However they are worded, all statements below give machine-learned estimates of the named method's results, not calculations or measurements. Some random noise has been added.

The entry for the Sn_Sc substitutional defect with a single Pt interstitial as its nearest neighbour in Sc2O3 (remark: all defects neutral) records the ML-estimated HSE06 binding energy as about 1.1 eV.
Checked the ML-estimated HSE06 pair binding energy (neutral charge states, negative if unbound) for a pair of adjacent defects in rutile GeO2 comprising substitutional N on the O site and a single Cl atom replacing O and got 2.7 eV.
Question: For one Al atom in an interstitial position with Se occupying one O site as its nearest neighbour in fluorite CeO2, what is the pairing energy (isolated neutral defects minus neutral pair, positive if bound) in ML-estimated HSE06? Answer: -0.32 eV.
For the binding energy of the Au_Si substitutional defect and Bi occupying one Zr site side by side in ZrSiO4 (remark: all defects neutral), ML-estimated HSE06 yields 4.0 eV.
Our ML-estimated HSE06 estimate of the pair binding strength (energy by which the neutral pair lies below its separate neutral constituents) for an adsorbed Zn atom paired with an added Mn atom on top of the layer at nearest-neighbour distance in monolayer MoSe2 is 1.6 eV.
Method: ML-estimated HSE06; property: neutral complex binding energy; structure: a defect pair in diamond with the O_C substitutional defect next to substitutional Fe on the C site; value: 5.26 eV.
ML-estimated HSE06 pair binding strength (energy by which the neutral pair lies below its separate neutral constituents) for one Ag atom in an interstitial position paired with a vacancy on the Sn sublattice at nearest-neighbour distance in SnO2: 8.0 eV.
For a system consisting of a vacancy on the S sublattice next to one Si atom in place of a host S atom in ZnS, the ML-estimated HSE06 pairing energy (isolated neutral defects minus neutral pair, positive if bound) is about 2.79 eV.
For the first-neighbour pair formed by a single Sc interstitial and the Co interstitial in 4H-SiC, we find the ML-estimated HSE06 binding energy (cost of moving the two defects far apart, all species neutral) to be 1.8 eV.
